At the ML-r²SCAN level, rhombohedral Na₂ScInS₄ (R3̄m, no. 166) shows an electron effective mass of 0.72 m_e.

At the ML-r²SCAN level, a neutral missing F atom in hexagonal Ba(YF₄)(PF₆) (P6̄2m, no. 189) (in the fluorine-rich limit) shows a formation energy of 5.27 eV.